Surrogate-model predictions

formula & space group & system & theory & remark & result \\
\hline
m-HfO2 & - & Y on Hf's site next to interstitial Li & surrogate HSE06 & - & binding energy (positive if they attract) (between neutral defects) 5.28 eV \\
monoclinic ZrO2 & - & vacancy on the O site paired with a Na atom at an interstitial site & ML-predicted HSE06 & - & pair binding energy for a Fermi level at the host's own trapped hole's level -0.09 eV \\
BN & F-43m & I occupying one N site and C at a site normally held by N on neighbouring sites & ML-estimated HSE06 & shallow levels aren't counted & transition level above valence band (+2/+1) 0.1 eV \\
α-quartz SiO2 & - & one K atom in an interstitial position in the first coordination shell of the Ca-on-Si substitution & ML-HSE06 & - & binding energy for E_F pinned at mid-gap 2.68 eV \\
β-Ga2O3 & - & single N interstitial immediately neighbouring C at a site normally held by O & ML-estimated HSE06 & shallow levels aren't counted & location of ε(+3/+1) above the valence band edge 2.57 eV \\
zinc-blende GaAs & F-43m & Ag_Ga-V_As complex & surrogate HSE06 & - & neutral complex dissociation energy 2.19 eV \\
silicon & - & interstitially diffusing W with charge 0 & ML-predicted HSE06 & - & long-range migration barrier 2.09 eV \\
α-Al2O3 & - & complex of a missing aluminum atom and an O_i interstitial & ML-predicted HSE06 & shallow levels aren't counted & energy of the +2/+1 transition above the valence band top 0.71 eV \\
hexagonal GaN & - & complex of C substituting for Ga and a Cl atom at an interstitial site & ML-predicted HSE06 & shallow levels aren't counted & energy of the +1/0 transition above the valence band top 2.18 eV \\
HfZrO4 & Pc & extra Na atom between lattice sites next to one K atom in an interstitial position, an ordered alloy & ML-estimated HSE06 & - & binding energy (positive if they attract) (K_i(+1) + Na_i(-1) → K_i–Na_i(0)) 0.52 eV \\
4H-SiC & - & As_C-O_i pair & ML-HSE06 & - & binding energy of the pair in charge state +1 -0.13 eV \\
wurtzite AlN & - & iron on the aluminum site paired with a zirconium atom occupying an aluminum site & estimated HSE06 & shallow levels aren't counted & position of the +1/0 level above the VBM 2.61 eV \\
germanium & - & O_i defect directly beside Ga occupying one Ge site & ML-estimated HSE06 & - & defect-pair binding energy for Ga_Ge(-1) + O_i(0) → Ga_Ge–O_i(-1) 0.12 eV \\
hafnon, HfSiO4 & - & nearest-neighbour pair of Mn at a site normally held by Si and Si occupying one Hf site & estimated HSE06 & shallow levels aren't counted & +1/0 level relative to the VBM 1.83 eV \\
bixbyite In2O3 & - & nearest-neighbor pair of an extra, interstitial K atom and W in place of one In atom & ML-estimated HSE06 & - & binding energy with pair and constituents neutral -0.58 eV \\
InGaZnO4 & P2/m & interstitial Na paired with an O interstitial, an ordered alloy & ML-predicted HSE06 & shallow levels aren't counted & location of ε(+1/-1) above the valence band edge 2.23 eV \\
romarchite (SnO) & - & nearest-neighbor pair of an O vacancy and an As_O substitution & ML-HSE06 & shallow levels aren't counted & transition level above valence band (+1/-1) 0.52 eV \\
anatase TiO2 & I41/amd & W-on-Ti substitution in the first coordination shell of N substituting for O & ML-estimated HSE06 & - & binding energy with the Fermi level at the conduction band's bottom 0.29 eV \\
zinc-blende InP & - & Na at an interstitial site with a single Mo atom replacing In as its nearest neighbour & ML-HSE06 & - & reaction energy gain for Mo_In(+1) + Na_i(+1) → Mo_In–Na_i(+2) -0.14 eV \\
CaF2 & Fm-3m & -1 state of vacancy-mediated Cl_F (V_F partner), fluorite-type & estimated HSE06 & - & migration barrier 3.08 eV \\
zinc-blende SiGe & - & first-neighbour pair formed by the K_i defect and interstitial H, an ordered alloy & estimated HSE06 & - & binding energy evaluated at the valence band's top -0.12 eV \\
ZnO & P63mc & N substituting O and migrating via a O vacancy in charge state -1, wurtzite & surrogate r2SCAN & - & migration barrier 2.77 eV \\
Si2N2O & Cmc21 & interstitial Na in the first coordination shell of the Li interstitial & surrogate HSE06 & - & defect-pair binding energy for Li_i(-1) + Na_i(+1) → Li_i–Na_i(0) 1.84 eV \\
diamond & - & Ag_C-Ni_i pair & surrogate HSE06 & shallow levels aren't counted & transition level above valence band (+1/0) 0.99 eV \\